Q: What does ML-DFT-r2SCAN give for CrOF₄ (No. 79)?
A: The shear modulus is 8.0 GPa.

Q: What does ML-r2SCAN+U+rVV10 give for Cu₃Tl₂F₈ (No. 12)?
A: The shear modulus is 9.7 GPa.

Task: estimate the ML-r2SCAN+U+rVV10 result for MgTiNb4O13 (P31m).
Answer: shear modulus 53 GPa

Task: estimate the ML-DFT-PBEsol result for Hf4GeTe3 (P63/mmc).
Answer: shear modulus 56 GPa